Machine-learning estimates for real and hypothetical materials (not first-principles results)

Calculations on Ag2CaGeSe4 in R-3, No. 148 with ML-r2SCAN yield a bulk modulus B of 40.7 GPa.
With ML-r2SCAN, we obtain for Y2MnV3Ba4 in P-4m2 a bulk modulus B of 20.1 GPa.
Calculations on Pd7In2Al6Th4Hf9 in Fd-3m, No. 227 with ML-r2SCAN yield a bulk modulus B of 121 GPa.
With ML-r2SCAN+U, we obtain for Fe4Mn4CdSr7O24 in P3m1, No. 156 a bulk modulus B of 168 GPa.
Calculations on FeIn2BaGe2H2 in P-62m, No. 189 with ML-r2SCAN+rVV10 yield a bulk modulus B of 56 GPa.
With ML-r2SCAN+rVV10, we obtain for Ca3Ba2As4 in P2_1/c, No. 14 a bulk modulus B of 44.8 GPa.
With ML-r2SCAN, we obtain for Ti4CTc2N in P-3m1, No. 164 a bulk modulus B of 224 GPa.
With ML-r2SCAN, we obtain for NiPt3Si4 in P21/m a bulk modulus B of 191 GPa.